Calculated results with some random noise added

beta-Ga2O3 (C2/m), extra, interstitial oxygen atom beside indium in place of one gallium atom
functional: approximate HSE06
remark: the host may rearrange around In_Ga–O_i(+2)
binding energy (positive if they attract) (In_Ga(0) + O_i(+1) + h⁺ → In_Ga–O_i(+2)): 0.74 eV

o-HfO2 (Pca21), single Mg atom replacing Hf immediately neighbouring H at an interstitial site
functional: approximate HSE06
remark: the host may rearrange around Mg_Hf(0)
neutral-state association energy: 4.91 eV

silicon, Ge on Si's site next to Pt on Si's site
functional: approximate HSE06
energy released by the reaction Ge_Si(0) + Pt_Si(+1) → Ge_Si–Pt_Si(+1): -0.28 eV

Hf0.5Zr0.5O2 in hafnia's polar orthorhombic form, with Hf and Zr in alternate (001) planes, nearest-neighbor pair of Y at a Hf site and W in place of one Hf atom
functional: approximate HSE06
energy gain upon W_Hf(0) + Y_Hf(-1) → W_Hf–Y_Hf(-1): 0.04 eV

monoclinic ZrO2, complex of the Ca-on-Zr substitution and the F_i defect at nearest-neighbour separation
functional: approximate HSE06
remark: Ca_Zr–F_i can rearrange into a lower defect; F_i can rearrange into a lower defect
pair binding energy for a Fermi level at mid-gap: 0.04 eV

4H-SiC (P63mc), Ge_Si-C_i pair
functional: approximate HSE06
binding energy (positive if they attract) (Ge_Si(0) + C_i(-1) → Ge_Si–C_i(-1)): -0.47 eV

wurtzite GaN, Ge_Ga-Li_Ga complex
functional: approximate HSE06
binding energy of the +1 complex: 0.22 eV

α-Al2O3, Cl on O's site next to Ga on Al's site
functional: approximate HSE06
remark: some electrons of Ga_Al(-2) may be the host's own
binding energy of the -1 complex: 1.26 eV